{"compound": "β-Al0.75Ga1.25O3/β-Al1.5Ga0.5O3 on β-Al1.25In0.5Ga0.25O3(001)", "method": "an ML model of a dielectric-dependent hybrid + spin-orbit coupling", "remark": "this method failed a lab check", "valence band step from β-Al₁.₅Ga₀.₅O₃ to β-Al₀.₇₅Ga₁.₂₅O₃ [eV]": 0.24}
{"compound": "β-Al₀.₇₅In₀.₂₅GaO₃–β-(Al₀.₇₅Ga₀.₂₅)₂O₃ heterointerface, (2̄01) orientation, at the in-plane lattice constant of β-AlIn₀.₂₅Ga₀.₇₅O₃", "method": "an ML model of a dielectric-dependent hybrid + spin-orbit coupling", "remark": "this method failed a lab check", "valence band step from β-Al₁.₅Ga₀.₅O₃ to β-Al₀.₇₅In₀.₂₅GaO₃ [eV]": 0.45}
{"compound": "Ba0.5Pb0.5TiO3/BaSnO3 on K0.5Ag0.5SbO3(001)", "method": "an ML model of a dielectric-dependent hybrid + spin-orbit coupling", "remark": "this method failed a lab check", "valence band step from BaSnO₃ to Ba₀.₅Pb₀.₅TiO₃ [eV]": 1.54}
{"compound": "β-(Al₀.₃₇₅Ga₀.₆₂₅)₂O₃–β-Al₁.₂₅In₀.₂₅Ga₀.₅O₃ heterointerface, (001) orientation, at the in-plane lattice constant of β-AlGaO₃", "method": "an ML model of a dielectric-dependent hybrid + spin-orbit coupling", "remark": "this method failed a lab check", "valence band step from β-Al₁.₂₅In₀.₂₅Ga₀.₅O₃ to β-Al₀.₇₅Ga₁.₂₅O₃ [eV]": 0.10}
{"compound": "La₀.₅Y₀.₅InO₃–LaScO₃ heterointerface, (001) orientation, at the in-plane lattice constant of SrSnO₃", "method": "an ML model of a dielectric-dependent hybrid + spin-orbit coupling", "remark": "this method failed a lab check", "valence band step from LaScO₃ to La₀.₅Y₀.₅InO₃ [eV]": 0.17}
{"compound": "β-Al₀.₇₅In₀.₅Ga₀.₇₅O₃–β-(Al₀.₇₅In₀.₂₅)₂O₃ heterointerface, (001) orientation, at the in-plane lattice constant of β-Al₀.₇₅Ga₁.₂₅O₃", "method": "an ML model of a dielectric-dependent hybrid + spin-orbit coupling", "remark": "this method failed a lab check", "valence band step from β-Al₁.₅In₀.₅O₃ to β-Al₀.₇₅In₀.₅Ga₀.₇₅O₃ [eV]": 0.38}
{"compound": "Ba₀.₅Sr₀.₅Sn₀.₂₅Ge₀.₇₅O₃–La₀.₅Y₀.₅ScO₃ heterointerface, (001) orientation, at the in-plane lattice constant of Ba₀.₅Sr₀.₅TiO₃", "method": "an ML model of a dielectric-dependent hybrid + spin-orbit coupling", "remark": "this method failed a lab check", "valence band step from La₀.₅Y₀.₅ScO₃ to Ba₀.₅Sr₀.₅Sn₀.₂₅Ge₀.₇₅O₃ [eV]": -0.11}
{"compound": "SrSnO₃–SrHfO₃ heterointerface, (001) orientation, at the in-plane lattice constant of Ba₀.₅Pb₀.₅Hf₀.₂₅Ti₀.₇₅O₃", "method": "an ML model of a dielectric-dependent hybrid + spin-orbit coupling", "remark": "this method failed a lab check", "valence band step from SrHfO₃ to SrSnO₃ [eV]": -0.23}
{"compound": "KNbO₃–La₀.₅Y₀.₅InO₃ heterointerface, (001) orientation, at the in-plane lattice constant of Sr₀.₅Ca₀.₅ZrO₃", "method": "an ML model of a dielectric-dependent hybrid + spin-orbit coupling", "remark": "this method failed a lab check", "valence band step from La₀.₅Y₀.₅InO₃ to KNbO₃ [eV]": 0.19}
{"compound": "SrZr₀.₅Ti₀.₅O₃–AgNbO₃ heterointerface, (001) orientation, at the in-plane lattice constant of GdScO₃", "method": "an ML model of a dielectric-dependent hybrid + spin-orbit coupling", "remark": "this method failed a lab check", "valence band step from AgNbO₃ to SrZr₀.₅Ti₀.₅O₃ [eV]": -1.01}
{"compound": "YInO₃–NaNbO₃ heterointerface, (001) orientation, at the in-plane lattice constant of Ba₀.₅Sr₀.₅ZrO₃", "method": "an ML model of a dielectric-dependent hybrid + spin-orbit coupling", "remark": "this method failed a lab check", "valence band step from NaNbO₃ to YInO₃ [eV]": -0.24}
{"compound": "KNbO3/SrHfO3 on BaSnO3(001)", "method": "an ML model of a dielectric-dependent hybrid + spin-orbit coupling", "remark": "this method failed a lab check", "valence band step from SrHfO₃ to KNbO₃ [eV]": 0.72}